Predictions of a model fitted to DFT for real and hypothetical materials.

Task: estimate the ML model of a dielectric-dependent hybrid+SOC result for SrSnO₃/SrHf₀.₂₅Ti₀.₇₅O₃ grown on KNbO₃(001) (remark: this method failed a lab check).
Answer: valence band offset (first layer relative to the second layer) -0.8 eV

Q: What does an ML model of a dielectric-dependent hybrid+SOC give for AgNbO₃/BiAlO₃ grown on LSAT(001) (remark: this method failed a lab check)?
A: The valence band offset (first layer relative to the second layer) is 0.5 eV.

Q: What does an ML model of a dielectric-dependent hybrid+SOC give for La₀.₅Bi₀.₅ScO₃/KTa₀.₇₅Nb₀.₂₅O₃ grown on GdScO₃(001) (remark: this method failed a lab check)?
A: The valence band offset (first layer relative to the second layer) is 1.0 eV.

Q: What does an ML model of a dielectric-dependent hybrid+SOC give for PbTiO₃/BaHf₀.₇₅Sn₀.₂₅O₃ grown on BaSnO₃(001) (remark: this method failed a lab check)?
A: The valence band offset (first layer relative to the second layer) is 1.4 eV.

Q: What does an ML model of a dielectric-dependent hybrid+SOC give for Sr₀.₅Pb₀.₅SnO₃/CaZrO₃ grown on NdScO₃(001) (remark: this method failed a lab check)?
A: The valence band offset (first layer relative to the second layer) is 0.9 eV.

Task: estimate the ML model of a dielectric-dependent hybrid+SOC result for La₀.₅Y₀.₅LuO₃/La₀.₅Bi₀.₅In₀.₅Lu₀.₅O₃ grown on KNbO₃(001) (remark: this method failed a lab check).
Answer: valence band offset (first layer relative to the second layer) -0.4 eV

Task: estimate the ML model of a dielectric-dependent hybrid+SOC result for β-AlIn₀.₅Ga₀.₅O₃/β-Al₁.₂₅In₀.₂₅Ga₀.₅O₃ grown on β-Al₀.₂₅In₀.₂₅Ga₁.₅O₃(010) (remark: this method failed a lab check).
Answer: valence band offset (first layer relative to the second layer) 0.1 eV

Q: What does an ML model of a dielectric-dependent hybrid+SOC give for β-AlIn₀.₂₅Ga₀.₇₅O₃/β-Al₀.₅In₀.₂₅Ga₁.₂₅O₃ grown on β-Al₀.₂₅Ga₁.₇₅O₃(010) (remark: this method failed a lab check)?
A: The valence band offset (first layer relative to the second layer) is -0.2 eV.

Task: estimate the ML model of a dielectric-dependent hybrid+SOC result for LaAl₀.₇₅Sc₀.₂₅O₃/KTa₀.₂₅Nb₀.₇₅O₃ grown on NdScO₃(001) (remark: this method failed a lab check).
Answer: valence band offset (first layer relative to the second layer) -0.1 eV

Q: What does an ML model of a dielectric-dependent hybrid+SOC give for β-In₀.₂₅Ga₁.₇₅O₃/β-Al₁.₂₅Ga₀.₇₅O₃ grown on β-Al₀.₇₅In₀.₅Ga₀.₇₅O₃(001) (remark: this method failed a lab check)?
A: The valence band offset (first layer relative to the second layer) is 0.2 eV.

Q: What does an ML model of a dielectric-dependent hybrid+SOC give for β-Al0.75Ga1.25O3/β-Al0.75In0.25GaO3 on β-Ga2O3(001) (remark: this method failed a lab check)?
A: The valence band offset (first layer relative to the second layer) is 0.0 eV.

Q: What does an ML model of a dielectric-dependent hybrid+SOC give for LaLuO₃/LaInO₃ grown on LaScO₃(001) (remark: this method failed a lab check)?
A: The valence band offset (first layer relative to the second layer) is 0.2 eV.

Q: What does an ML model of a dielectric-dependent hybrid+SOC give for NaTa0.75Sb0.25O3/BiAlO3 on K0.5Ag0.5Ta0.75Sb0.25O3(001) (remark: this method failed a lab check)?
A: The valence band offset (first layer relative to the second layer) is -0.8 eV.

Task: estimate the ML model of a dielectric-dependent hybrid+SOC result for β-Al0.25In0.25Ga1.5O3/β-Al1.5Ga0.5O3 on β-Ga2O3(010) (remark: this method failed a lab check).
Answer: valence band offset (first layer relative to the second layer) 0.1 eV

Task: estimate the ML model of a dielectric-dependent hybrid+SOC result for PbHf₀.₇₅Sn₀.₂₅O₃/KTaO₃ grown on PbHfO₃(001) (remark: this method failed a lab check).
Answer: valence band offset (first layer relative to the second layer) 0.6 eV

Task: estimate the ML model of a dielectric-dependent hybrid+SOC result for NaTaO3/CaHfO3 on SrTiO3(001) (remark: this method failed a lab check).
Answer: valence band offset (first layer relative to the second layer) 0.0 eV